Surrogate-model predictions

## film of tetragonal MoO2(001) on β-CdUO4(010)
estimated r2SCAN+rVV10 results
remark: this method failed a lab check: work of separation
interface separation energy: 1.54 J/m²

## film of tetragonal Cu2ZnSiTe4(103) on hexagonal AlN(0001)A
estimated r2SCAN+rVV10 results
interface separation energy: 1.12 J/m²